ML estimates for possibly hypothetical materials (not calculations).

compound & symmetry & case & functional & remark & transition level below conduction band (0/-1) [eV] \\
\hline
ScAl₁₃In₂P₁₆ & C2, monoclinic & oxygen atom occupying a phosphorus lattice site (O(P)) & ML-HSE & further charges may be stable & 0.52 \\
ordered Ga₀.₅Al₀.₅P & P4̄m2, tetragonal & antisite phosphorus on the gallium sublattice (P(Ga)) & ML-HSE & further charges may be stable & 0.20 \\
rubidium cadmium tribromide & P6₃/mmc, hexagonal & sulfur atom occupying a bromine lattice site (S(Br)) & ML-HSE & further charges may be stable & 2.50 \\
calcium orthosilicate & Fd3̄m, cubic & nitrogen atom occupying an oxygen lattice site (N(O)) & ML-HSE & further charges may be stable & 3.01 \\
β-lithium boronitride & - & nitrogen self-interstitial (Nᵢ) & ML-HSE & further charges may be stable & 2.66 \\
Li4WO5 & P-1 & Sm on W's site & ML-HSE & further charges may be stable; 4f levels left out & 3.38 \\
Pr₂ZrO₅ & Cmcm, orthorhombic & zirconium self-interstitial (Zrᵢ) & ML-HSE & further charges may be stable; 4f levels left out & 0.40 \\
Sb₂TeSe₂ & R3m, rhombohedral & phosphorus atom occupying a selenium lattice site (P(Se)) & ML-r²SCAN+rVV10 with HSE06 band edges & further charges may be stable & 0.73 \\
BiYTe₃ & R3m, rhombohedral & nitrogen atom occupying a tellurium lattice site (N(Te)) & ML-r²SCAN+rVV10 with HSE06 band edges & further charges may be stable & 1.33 \\
AgZn2AlS4 & I-42m & Cr on Zn's site & ML-DD-RSH-CAM & further charges may be stable & 0.69 \\
BaAg₂SnSeS₃ & P1, triclinic & nitrogen atom occupying a sulfur lattice site (N(S)) & ML-r²SCAN+rVV10 with HSE06 band edges & further charges may be stable & 1.22 \\
Ga₂AlSb₃ & I4̄m2, tetragonal & niobium atom occupying an aluminum lattice site (Nb(Al)) & ML-HSE & further charges may be stable & 0.28 \\
AgGaP₂Se₆ & P3̄1c, trigonal & arsenic atom occupying a selenium lattice site (As(Se)) & ML-HSE & further charges may be stable & 0.53 \\
ordered GaAs₀.₅P₀.₅ & P2₁/m, monoclinic & indium atom occupying a phosphorus lattice site (In(P)) & ML-r²SCAN with HSE06 band edges & further charges may be stable & 1.17 \\
ZnGa₂SiAs₄ & I4̄2m, tetragonal & phosphorus atom occupying a silicon lattice site (P(Si)) & ML-HSE & further charges may be stable & 0.19 \\
Cu₂MgGeTe₄ & I4̄2m, tetragonal & cobalt atom occupying a magnesium lattice site (Co(Mg)) & ML-HSE & further charges may be stable & 0.09 \\